Surrogate-model predictions for real and hypothetical materials:

Calculations on Na2NiS2 (No. 36) with ML-r2SCAN meta-GGA yield a hole-polaron mass m_pol of 4.7 m₀.
Calculations on Cu2OCl2 (No. 70) with ML-r2SCAN meta-GGA yield a hole-polaron mass m_pol of 4.1 m₀.